Output of a DFT surrogate for materials that may not exist.

crystal & space group & case & method & remark & result \\
\hline
Ca(001) on Zr-ended ZrB2(0001) (aluminium diboride structure) & - & - & ML-r2SCAN+rVV10 & this method failed a lab check & work of separation 1.83 J/m² \\
Fm-3m Au(110) on Pnma GeS(100) & - & - & ML-r2SCAN+rVV10 with HSE06 band edges & this method failed a lab check & Φ$_{Bn}$ 0.85 eV \\
Mg5P3 & P63/mcm & (11-21) surface & ML-r2SCAN+rVV10 & - & E$_{vac}$ − E$_F$ 3.57 eV \\
Y$_{14}$Zn$_2$Bi$_{15}$Ru$_2$Rh$_{27}$(001) surface & P$\bar{4}$m2 & - & ML-r2SCAN & - & E$_{vac}$ − E$_F$ 3.73 eV \\
SrFeZr$_2$O$_6$ & Pbca & - & ML-r2SCAN+U & - & ΔH$_f$ -3.25 eV per atom \\
interface between crystalline MoScN$_2$ and a-ZrO$_2$ & - & - & ML-r2SCAN & a learned potential made the glass & unrelaxed work of separation 2.20 J/m² \\
PdH on ZnSe(110) & - & - & ML-r2SCAN & - & interfacial energy 0.49 J/m² \\
a-W$_{64}$B$_{21}$N$_{15}$ & - & - & ML-r2SCAN & a learned potential made the glass & formation energy 0.07 eV per atom \\